Machine-learning estimates, not calculations

We ran ML-estimated r²SCAN+rVV10 on AlN(10-10) deposited on BaSiF6(10-10) and found that its ideal work of separation is 0.91 J m⁻².

We ran ML-estimated r²SCAN+rVV10 on Si3N4(10−10) (β-silicon nitride type) with a Ce(111) overlayer (remark: this method failed its lab check) and found that its ideal work of separation is 2.5 J m⁻².